Values estimated by a neural network for possibly hypothetical materials (not calculations):

ML-r²SCAN run on Rh4Cu3 (space group I4/mmm) (remark: probably metallic, and in good metals electrons carry most of the heat) finished: κ_L,min = 1.15 W/(m K)
ML-r2SCAN+rVV10 run on YSb (space group Fm3̄m) (remark: probably metallic, and in good metals electrons carry most of the heat) finished: κ_L,min = 0.568 W/(m K)
ML-r2SCAN+rVV10 run on GaK₃P₂ (space group Ibam) finished: κ_L,min = 0.509 W/(m K)
ML-r2SCAN+rVV10 run on In6Bi4Sb4S21 (space group I212121) finished: κ_L,min = 0.462 W/(m K)
ML-r²SCAN run on Mo₂Zn₃NbBa₂O₁₂ (space group P6̄m2) finished: κ_L,min = 1.23 W/(m K)
ML-r²SCAN run on Y3Ti2N4 (space group P-3m1) (remark: probably metallic, and in good metals electrons carry most of the heat) finished: κ_L,min = 1.42 W/(m K)
ML-r²SCAN run on Al₂BAsP₂O₁₂ (space group P2/c) finished: κ_L,min = 1.64 W/(m K)
ML-r²SCAN run on TiTaCrRh (space group P4mm) (remark: probably metallic, and in good metals electrons carry most of the heat) finished: κ_L,min = 1.01 W/(m K)
ML-r2SCAN+U run on BWO₄ (space group Cmmm) finished: κ_L,min = 1.93 W/(m K)
ML-r²SCAN run on Pt₉MoTcCu (space group P4/mmm) (remark: probably metallic, and in good metals electrons carry most of the heat) finished: κ_L,min = 0.85 W/(m K)
ML-r²SCAN run on SrPt2SnCu2 (space group P-3m1) (remark: probably metallic, and in good metals electrons carry most of the heat) finished: κ_L,min = 0.549 W/(m K)
ML-r2SCAN+rVV10 run on CaBa₂Sb₂ (space group P2₁/c) finished: κ_L,min = 0.296 W/(m K)
ML-r²SCAN run on Sn₂Hf₅Pu₈C₄N₇ (space group P3̄m1) (remark: probably metallic, and in good metals electrons carry most of the heat) finished: κ_L,min = 0.87 W/(m K)
ML-r²SCAN run on Sn₂GaCa₆ (space group P4₂/mnm) (remark: probably metallic, and in good metals electrons carry most of the heat) finished: κ_L,min = 0.575 W/(m K)
ML-r²SCAN run on Mn₈Nb₃Ga (space group P4/nmm) (remark: probably metallic, and in good metals electrons carry most of the heat) finished: κ_L,min = 1.10 W/(m K)
ML-r²SCAN run on Sc₁₃H₃Pd₂C₃I₂N₁₈ (space group Pbam) finished: κ_L,min = 1.35 W/(m K)
ML-r²SCAN run on Ca2LaF7 (space group P3m1) finished: κ_L,min = 1.11 W/(m K)
ML-r²SCAN run on Ta7TiNbIn7Pd16 (space group P4/mmm) (remark: probably metallic, and in good metals electrons carry most of the heat) finished: κ_L,min = 0.738 W/(m K)
ML-r²SCAN run on Cu4RePd8Au2 (space group I422) (remark: probably metallic, and in good metals electrons carry most of the heat) finished: κ_L,min = 0.808 W/(m K)
ML-r²SCAN run on Ag2Al2GeS6 (space group C2/m) finished: κ_L,min = 0.610 W/(m K)
ML-r²SCAN run on Zn₃TaZr₂MgO₇ (space group I4/mmm) (remark: probably metallic, and in good metals electrons carry most of the heat) finished: κ_L,min = 1.30 W/(m K)
ML-r²SCAN run on ZnSnSc₆ (space group I4/mmm) (remark: probably metallic, and in good metals electrons carry most of the heat) finished: κ_L,min = 0.794 W/(m K)
ML-r²SCAN run on Sn₄N₂F₅ (space group Immm) finished: κ_L,min = 0.625 W/(m K)
ML-r²SCAN run on TiTa14Al (space group P4/mmm) (remark: probably metallic, and in good metals electrons carry most of the heat) finished: κ_L,min = 0.655 W/(m K)
ML-r²SCAN run on SrFeCu₂S₄ (space group I4̄2m) (remark: probably metallic, and in good metals electrons carry most of the heat) finished: κ_L,min = 0.709 W/(m K)
ML-r²SCAN run on Pt₃Sn₂In₆Mg₂Ca (space group Imm2) (remark: probably metallic, and in good metals electrons carry most of the heat) finished: κ_L,min = 0.504 W/(m K)
ML-r2SCAN+rVV10 run on Li5Sc2TaSb16O32 (space group C222) finished: κ_L,min = 0.794 W/(m K)
ML-r²SCAN run on Nb3Cr3N (space group Pma2) (remark: probably metallic, and in good metals electrons carry most of the heat) finished: κ_L,min = 1.33 W/(m K)
ML-r²SCAN run on KBeInF6 (space group P2) finished: κ_L,min = 0.753 W/(m K)
ML-r²SCAN run on KMg3Pt2 (space group C2/m) (remark: probably metallic, and in good metals electrons carry most of the heat) finished: κ_L,min = 0.481 W/(m K)
ML-r²SCAN run on Sc3HfSi8 (space group Pmm2) (remark: probably metallic, and in good metals electrons carry most of the heat) finished: κ_L,min = 1.33 W/(m K)
ML-r2SCAN+rVV10 run on TbSbSe₃ (space group P2₁/m) finished: κ_L,min = 0.422 W/(m K)